# Learned estimates of DFT results for possibly hypothetical materials (not simulated directly)

Al₃SnPd₄La₂ in P4̄m2, #115 / ML-r2SCAN / estimated band gap: 0.0 eV